Estimates, from a fitted model

Columns: ML-estimated energy gap [electron volts]; ML-estimated bulk modulus [gigapascals]; ML-estimated ΔH_f [eV per atom]; ML-estimated Debye temperature [kelvin]
sodium palladium selenide (Na2PdSe10) is 1.47, 19.8, -0.37, 168
strontium barium vanadium nitride (Sr1.25Ba0.75VN3) is 1.89, 84, -1.2, 349
RbScSe2 is 2.40, 43.8, -1.8, 251
silver lutetium selenide (AgLuSe2) is 1.79, 58, -1.3, 192
In2Te2S is 1.31, 26.5, -0.52, 169
Al2Ag2Bi2O3I8 is 1.97, 17.5, -1.0, 123
calcium aluminum oxide (Ca0.99Al0.01O) (No. 225) is 6.96, 114, -3.3, 650
KBi0.96Sb0.04S2 is 1.28, 38.4, -0.8, 222